| Crystal | Space group | Case | Functional | Ionization potential (IP) [eV] |
|---|---|---|---|---|
| Mn6B4Te3O24 | C2/c | (110) surface | ML-r2SCAN | 6.41 |